Estimates, from a fitted model

# ML-estimated formation enthalpy per atom [eV/atom]; ML-estimated highest zone-centre phonon frequency [cm⁻¹]; ML-estimated melting point [K]; ML-estimated average volume per atom [Å³ per atom]; ML-estimated bulk modulus [GPa]
H₂CO₃, -1.22, 3087, 300, 9.9, 11.3
PrHO, -2.39, 1070, 1900, 14.5, 96
CaBaSi₄P₄O₄, -1.81, 841, 1500, 17.9, 55
Sc₅Ge₂.₈₁Ru₀.₁₉, -0.91, 304, 2100, 20, 91
hafnium palladium antimonide (Hf₃Pd₄Sb₄), -0.76, 198, 1500, 22, 106
silver boride (Ag₂B), 0.24, 600, 1100, 13.7, 113
LiAlAsO₄(OH), -2.22, 1768, 1200, 9.6, 92
Ti2Gd2Os3O13, -2.45, 764, 1700, 11.9, 173